Machine-learning estimates, not calculations

According to ML-predicted r²SCAN+rVV10, a film of MgAl₂O₄(110) (Fd-3m) on ZrOS(110) (P2₁3) has a work of separation W_sep of 1.9 J/m2.
At the ML-predicted r²SCAN+rVV10 level, Fm-3m SrSe(100) on P-3m1 CaMg2Bi2(10-11) shows a work of separation W_sep of 0.6 J/m2.